Surrogate-model predictions for known or invented materials:

CsF(100)/MoSe₂(0001) interface
functional: ML-r2SCAN+rVV10 with HSE06 band edges
VBM of CsF relative to MoSe₂: -1.8 eV

Ir2 Mn3 Si4 (space group P2₁/c)
functional: ML-r2SCAN
predicted energy gap: 0.0 eV

Se-La glass (39 at.% La, balance Se)
functional: ML-r2SCAN
remark: a learned potential made the glass
DC dielectric constant: 24

Ag1 Ga1 La1 O6 Ta1 (space group P2₁), (001) surface
functional: ML-r2SCAN
surface energy: 1.1 J m⁻²

MgBaRh2 (space group Fm-3m)
functional: ML-r2SCAN
B0: 74 GPa

Co3 Fe1 Ge1 (space group R3m), (0001) surface
functional: ML-r2SCAN
vacuum work function: 4.7 eV

Nb1 Si4 Ta1 (space group P6₂22), (22-43) surface
functional: ML-r2SCAN+rVV10
vacuum work function: 4.4 eV

Cs2 F6 Lu1 Tl1 (space group Fm-3m)
functional: ML-r2SCAN
electronic dielectric permittivity εel (r2SCAN meta-GGA): 2.5